Machine-learning estimates, not calculations

ML-HSE06 run on wurtzite ZnO, Y at a site normally held by Zn as a nearest neighbour of Y substituting for Zn finished: binding energy (positive if they attract) (between neutral defects) = -0.44 eV
ML-HSE06 run on 3C-SiC, complex of a Pt_Si substitution and Te at a C site finished: binding energy (positive if they attract) (Pt_Si(-2) + Te_C(+2) → Pt_Si–Te_C(0)) = 2.51 eV
ML-predicted HSE06 run on alpha-quartz SiO2, Mg on Si's site next to a vacancy of Si finished: binding energy of the -5 complex = -2.24 eV
ML-HSE06 run on wurtzite GaN in P63mc, Cl on N's site next to Y on Ga's site finished: binding energy (positive if they attract) (between neutral defects) = 0.14 eV
ML-predicted HSE06 run on Hf0.5Zr0.5O2 in hafnia's polar orthorhombic form, with Hf and Zr in alternate (001) planes, Be at a Hf site paired with a Re atom occupying a Zr site finished: fixed-charge binding energy for Be_Hf(-2) + Re_Zr(-3) → Be_Hf–Re_Zr(-5) = -0.48 eV
surrogate HSE06 run on SiGe, ordered as zinc blende (the real alloy is random), Zn atom occupying a Ge site next to a N_i interstitial finished: binding energy associated with Zn_Ge(-2) + N_i(+1) → Zn_Ge–N_i(-1) = 1.2 eV
ML-predicted HSE06 run on ZnTe in F-43m, B_Zn substitutional defect directly beside one Ca atom in place of a host Zn atom finished: binding energy (positive if they attract) (B_Zn(-1) + Ca_Zn(0) → B_Zn–Ca_Zn(-1)) = 0.27 eV
surrogate HSE06 run on monoclinic HfO2 in P21/c, first-neighbour pair formed by a vacant Hf site and Al on the Hf sublattice finished: pair binding energy at total charge -3 = 0.76 eV
surrogate HSE06 run on monoclinic ZrO2, As on the O sublattice directly beside interstitial Ni finished: energy lowering upon pairing, As_O(+2) + Ni_i(+2) → As_O–Ni_i(+4) = 0.19 eV
estimated HSE06 run on 2H-AlN, Sn at an Al site beside C replacing a N atom finished: energy released by the reaction C_N(+3) + Sn_Al(+1) → C_N–Sn_Al(+4) = -0.3 eV
estimated HSE06 run on cubic Y2O3 in Ia-3, Fe on Y's site next to interstitial Cu finished: energy lowering upon pairing, Fe_Y(-2) + Cu_i(-1) → Fe_Y–Cu_i(-3) = 0.43 eV
ML-HSE06 run on bixbyite In2O3 in Ia-3, complex of Ca at an In site and substitutional N on the O sublattice finished: fixed-charge binding energy (q = +4) = 2.26 eV
ML-predicted HSE06 run on rhombohedral perovskite LaAlO3, copper substituting for lanthanum paired with substitutional nitrogen on the oxygen sublattice finished: energy lowering upon pairing, Cu_La(0) + N_O(+3) → Cu_La–N_O(+3) = 2.24 eV
ML-predicted HSE06 run on InGaZnO4 in P2/m, aluminum atom occupying a gallium site next to manganese substituting for gallium, an ordered alloy finished: binding energy (positive if they attract) (between neutral defects) = 0.05 eV
ML-estimated HSE06 run on bulk hexagonal BN, 1NN complex of one K atom in an interstitial position with S on the N sublattice finished: binding energy evaluated at the valence band's top = -1.11 eV
estimated HSE06 run on diamond-cubic Ge in Fd-3m, La on Ge's site next to Te on Ge's site finished: charge-conserving binding energy for La_Ge(-1) + Te_Ge(+2) → La_Ge–Te_Ge(+1) = 1.02 eV
surrogate HSE06 run on silicon, Al on the Si sublattice directly beside one N atom in an interstitial position finished: binding energy (positive if they attract) (Al_Si(-1) + N_i(+1) → Al_Si–N_i(0)) = 1.15 eV
estimated HSE06 run on 2H-WSe2 in P63/mmc, 1NN complex of the Mn interstitial with a single Ta atom replacing W finished: binding energy of the +1 complex = 0.96 eV
ML-HSE06 run on tetragonal SrTiO3, V_Ti vacancy beside Li in place of one Ti atom finished: binding energy (positive if they attract) (Fermi level at mid-gap) = -0.65 eV
ML-estimated HSE06 run on β-Ga2O3, Ca on Ga's site next to Sn on Ga's site finished: neutral binding energy = 3.84 eV
estimated HSE06 run on zinc-blende GaAs in F-43m, complex of F at an interstitial site and one Zn atom in place of a host Ga atom at nearest-neighbour separation finished: binding energy (positive if they attract) (Zn_Ga(-1) + F_i(-1) → Zn_Ga–F_i(-2)) = -0.35 eV
surrogate HSE06 run on zinc-blende AlAs, S atom occupying an As site next to a Ni interstitial finished: neutral-state association energy = 0.15 eV
surrogate HSE06 run on sapphire (Al2O3), Be on Al's site next to interstitial Cu finished: defect-pair binding energy for Be_Al(-1) + Cu_i(-1) → Be_Al–Cu_i(-2) = 0.29 eV
ML-predicted HSE06 run on α-quartz GeO2 in P3121, nearest-neighbor pair of C in place of one O atom and Al replacing a Ge atom finished: binding energy of the neutral pair = 1.87 eV
surrogate HSE06 run on beta-Si3N4, Ge on Si's site next to Nb on Si's site finished: binding energy (positive if they attract) (Ge_Si(0) + Nb_Si(-1) → Ge_Si–Nb_Si(-1)) = 0.2 eV
surrogate HSE06 run on 3C-GaP, complex of N replacing a P atom and an extra, interstitial Na atom finished: equilibrium binding energy at the valence band's top = -0.03 eV
ML-estimated HSE06 run on In0.5Ga0.5As, with In and Ga in alternate (001) planes (the real alloy is mostly random), first-neighbour pair formed by the Fe_In substitutional defect and F at an interstitial site finished: energy released by the reaction Fe_In(0) + F_i(-1) → Fe_In–F_i(-1) = 0.15 eV